Approximate values from a learned model for materials that may not exist (not simulated directly)

With ML-r2SCAN+rVV10, we obtain for monolayer α-In2Se3 (octahedral In down) on Ru(11-20) a work of separation without relaxation of 4.7 J/m2.
With ML-r2SCAN+rVV10, we obtain for Sn<sub>4</sub>Ta<sub>2</sub>Sr<sub>4</sub>S<sub>11</sub> in No. 166 an elastic shear modulus of 23 GPa.
Calculations on a PdZn/β-Ga<sub>2</sub>O<sub>3</sub>(100) stack with ML-r2SCAN with HSE06 band edges (remark: this method failed a lab check) yield an electron Schottky barrier of 0.5 eV.
Calculations on La<sub>2</sub>O<sub>3</sub>-doped SiO<sub>2</sub> glass (22 mol% La<sub>2</sub>O<sub>3</sub>) with ML-r²SCAN (remark: a learned potential made the glass) yield a predicted gap with tail states of 4.6 eV.
Calculations on MgKAsO<sub>4</sub> in No. 33 with ML-r²SCAN yield a bulk modulus B of 38 GPa.
With ML-r2SCAN+rVV10 with HSE06 band edges, we obtain for Fd-3m C(110) on top of R-3m RbLuS<sub>2</sub>(0001) a valence band offset ΔE<sub>v</sub> (positive if lower in RbLuS<sub>2</sub>) of -1.8 eV.
Calculations on K2CaCdCl6 in Fm-3m with ML-HSE06 yield a predicted energy gap of 5.4 eV.
With ML-RPBE, we obtain for the (001) surface of LuNiO2 in P21/m a ΔE_O (RPBE) of 0.9 eV.
Calculations on the (100) surface of Zr<sub>3</sub>Yb in No. 221 with ML-r²SCAN yield a specific surface energy of 1.3 J/m2.
With ML-r2SCAN+rVV10, we obtain for the (010) surface of HgLi<sub>2</sub>GeSe<sub>4</sub> in No. 31 an ionization energy of 5.9 eV.
With ML-r2SCAN with HSE06's shift, we obtain for amorphous Nb55Ti45 oxide (remark: a learned potential made the glass; this method failed a lab check) a predicted Tauc gap energy E<sub>T</sub> of 4.1 eV.
Calculations on the (100) surface of YNb2O5N in P21 with ML-r²SCAN yield a specific surface energy of 1.2 J/m2.
Calculations on a C-on-O substitution (CO) in Cu<sub>2</sub>Sr<sub>4</sub>O<sub>7</sub> in No. 14 with ML-HSE06 (remark: further charges may be stable) yield a (0/+1) donor level above the valence band of 1.5 eV.
Calculations on Os12Ir5B17 in P-6m2 with ML-r²SCAN yield a predicted energy gap of 0.0 eV.
With ML-r²SCAN, we obtain for Cu<sub>4</sub>Zn<sub>5</sub>Sm in No. 65 an intrinsic resistivity at 300 K of 16 micro-ohm cm.
With ML-r²SCAN, we obtain for the (001) surface of Al<sub>4</sub>Mg<sub>3</sub>Ni<sub>3</sub>Te<sub>2</sub> in No. 115 a ΔE_H* (r2SCAN) of 0.2 eV.
Calculations on S<sub>80</sub>Ge<sub>14</sub>Sb<sub>6</sub> glass with an ML model of a learned potential yield a mass density of 2.5 g/cm³.
With ML-r2SCAN+U, we obtain for the (001) surface of Bi<sub>2</sub>BaS<sub>4</sub> in No. 12 an ionization energy of 5.5 eV.
With ML-PBEsol, we obtain for the (0001) surface of Nb<sub>2</sub>PTe<sub>2</sub> in No. 194 an electron work function of 5.0 eV.
Calculations on the CdSSe (Se fraction 0.6875)/In<sub>0.3125</sub>Ga<sub>0.6875</sub>As<sub>0.3125</sub>Sb<sub>0.6875</sub> interface, coherently strained to (001)-oriented Zn<sub>0.5</sub>Cd<sub>0.5</sub>Se with ML-HSE06 with spin–orbit coupling (remark: this method failed a lab check) yield a valence band offset ΔE<sub>v</sub> (positive if lower in In<sub>0.3125</sub>Ga<sub>0.6875</sub>As<sub>0.3125</sub>Sb<sub>0.6875</sub>) of -1.6 eV.
With ML-r²SCAN, we obtain for the (20-21) surface of Ga<sub>3</sub>Pd<sub>2</sub>Y in No. 191 an electron work function of 4.1 eV.
With ML-r2SCAN with HSE06's shift, we obtain for Se<sub>49</sub>Sb<sub>34</sub>As<sub>12</sub>Ge<sub>5</sub> glass (remark: a learned potential made the glass; this method failed a lab check) a predicted Tauc gap energy E<sub>T</sub> of 1.1 eV.
Calculations on BeCdTe<sub>2</sub> in No. 29 with ML-G0W0 with spin-orbit coupling yield a predicted energy gap of 2.8 eV.
Calculations on amorphous Rh57Sc43 oxide with ML-r²SCAN (remark: a learned potential made the glass) yield a predicted gap with tail states of 2.7 eV.
Calculations on glassy Fe<sub>72</sub>B<sub>23</sub>Ta<sub>5</sub> with ML-r²SCAN (remark: a learned potential made the glass) yield a mass density of 8.1 g/cm³.
With ML-r²SCAN, we obtain for Sc2TaC2N in P63/mmc a predicted energy gap of 0.0 eV.
With an ML model of a learned potential, we obtain for Te<sub>86</sub>Sb<sub>8</sub>Ge<sub>6</sub> glass a mass density of 5.8 g/cm³.
With ML-r2SCAN+rVV10 with HSE06 band edges, we obtain for the P6<sub>3</sub>/mmc V<sub>2</sub>AlC(0001)/P-62m CaAgP(10-10) contact (remark: this method failed a lab check) an electron Schottky barrier of -0.1 eV.
With ML-r2SCAN+rVV10, we obtain for Pnnm CuSe<sub>2</sub>(010)/I-42d CuGaS<sub>2</sub>(110) (remark: this method failed a lab check) a work of separation (WoS) of 0.5 J/m2.
Calculations on Rh<sub>3</sub>MgCa<sub>2</sub>Si<sub>4</sub> in No. 115 with ML-r²SCAN yield a formation enthalpy of -0.7 eV per atom.
Calculations on interstitial H in CsSCN in Pnma with ML-r2SCAN+rVV10 with HSE06 band edges (remark: further charges may be stable) yield a (-1/0) acceptor level above the valence band of 2.9 eV.
With ML-r²SCAN, we obtain for the (21-30) surface of Y3Zr2In3 in P63/mcm an electron work function of 3.7 eV.